Surrogate-model predictions

cubic indium oxide, complex of a silicon dopant on an indium site and an antimony dopant on an indium site; surrogate HSE; E_bind (energy cost of separating the pair) for n-type limit, EF = Ec -0.23 eV
monoclinic HfO2 in P21/c, P on Hf's site next to Sn on Hf's site; estimated HSE; E_bind (energy cost of separating the pair) for P(Hf)′ + Sn(Hf)′′ -> (P(Hf)–Sn(Hf))′′′ 0.24 eV
sapphire (alumina), complex of a zirconium dopant on an aluminum site and a copper dopant on an aluminum site; ML-HSE; E_bind (energy cost of separating the pair) for Cu(Al)′′ + Zr(Al)′ -> (Cu(Al)–Zr(Al))′′′ -0.13 eV
3C-silicon carbide, complex of a gallium dopant on a silicon site and a carbon antisite on the silicon site; estimated HSE; E_bind (energy cost of separating the pair) for C(Si)^× + Ga(Si)′ -> (C(Si)–Ga(Si))′ 0.01 eV
GaN (gallium nitride), complex of a gallium monovacancy and a molybdenum dopant on a gallium site; estimated HSE; E_bind (energy cost of separating the pair) for Mo(Ga)^• + V(Ga)′′ -> (Mo(Ga)–V(Ga))′ 2.45 eV
monoclinic ZrO2 in P21/c, F on O's site next to In on Zr's site; ML-HSE; E_bind (energy cost of separating the pair) for F(O)^• + In(Zr)′ -> (F(O)–In(Zr))^× 0.48 eV
diamond cubic Si in Fd-3m, Ag on Si's site next to P on Si's site; surrogate HSE; E_bind (energy cost of separating the pair) for Ag(Si)^× + P(Si)^• -> (Ag(Si)–P(Si))^• 0.68 eV
β-silicon nitride in P6_3/m, complex of a phosphorus dopant on a nitrogen site and a hafnium dopant on a silicon site; ML-estimated HSE; E_bind (energy cost of separating the pair) for Hf(Si)′′ + P(N)^× -> (Hf(Si)–P(N))′′ 0.67 eV
α-quartz silica in P3_221, complex of a strontium dopant on a silicon site and a carbon dopant on an oxygen site; ML-HSE; E_bind (energy cost of separating the pair) for C(O)^•• + Sr(Si)^× -> (C(O)–Sr(Si))^•• 7.36 eV
rutile titanium dioxide in P4_2/mnm, complex of the potassium interstitial and a zinc dopant on a titanium site; surrogate HSE; E_bind (energy cost of separating the pair) for Zn(Ti)′′ + K(i)^• -> (Zn(Ti)–K(i))′ 0.35 eV
InP (indium phosphide), complex of the sodium interstitial and an arsenic dopant on an indium site; estimated HSE; E_bind (energy cost of separating the pair) for As(In)^•• + Na(i)^• -> (As(In)–Na(i))^••• -0.64 eV
AlN (aluminum nitride), complex of the manganese interstitial and a scandium dopant on an aluminum site; estimated HSE; E_bind (energy cost of separating the pair) for n-type limit, EF = Ec 0.65 eV